Approximate values from a learned model for materials that may not exist.

ML-r²SCAN run on Pt2HgCd (No. 123) finished: shear modulus = 47.5 GPa
ML-r²SCAN run on AuInHfF6 (No. 14) finished: shear modulus = 15.7 GPa